These calculated values have been blurred a little, so none is exact

rutile titanium dioxide in #136, Hf–vacancy pair moving on the Ti sublattice, net charge -4 by approximate r2SCAN → [0 0 1] migration barrier 2.17 eV
gallium antimonide, Ag interstitial migration, singly positive by approximate HSE06 → barrier to long-range migration in three dimensions 0.95 eV
garnet YAG in #230, Si interstitial migration, doubly positive by approximate r2SCAN (remark: 1 of the search's elastic bands or relaxations gave no result, which could hide a lower path; In r2SCAN a form with the displaced host atom further from the guest, or the host further rearranged, lies up to 0.4 eV below the lowest compact form) → barrier to long-range migration in three dimensions 1.53 eV
rhombohedral yttrium oxyfluoride in #166, Fe–vacancy pair moving on the Y sublattice, triply negative, unpaired electrons: 5 by approximate HSE06 → migration energy in the (0 0 1) plane 3.27 eV